## Ba-Ir-Sn compound BaIr₂Sn₂ in #129
ML-r²SCAN results
bulk modulus B: 107 GPa

## Sr₂GeTe₂O₆ in #57
ML-GW (G0W0 from r²SCAN) results
estimated energy gap: 4.3 eV